Rough figures, taken from calculations and perturbed at random

Within approximate HSE06, W on Hf's site next to interstitial O in monoclinic HfO2 (remark: the host may rearrange around W_Hf–O_i(-3); the host may rearrange around W_Hf–O_i(-4)) is found to have a E(-3/-4) − E_VBM of 5.56 eV. Within approximate HSE06, B substituting for Si next to a single B atom replacing Si in 3C-SiC is found to have a position of the 0/-1 level above the VBM of 1.13 eV. Within approximate HSE06, a C_O substitution in monoclinic ZrO2 (remark: the host may rearrange around C_O(+4)) is found to have an energy of the +4/+3 transition above the valence band top of 2.84 eV. A carbon atom occupying an oxygen site next to a titanium atom occupying an aluminum site in alpha-Al2O3 was studied in approximate HSE06 (remark: C_O–Ti_Al(+5) may not be converged; C_O–Ti_Al(+4) may not be converged), where its +5/+4 level relative to the VBM equals 0.98 eV.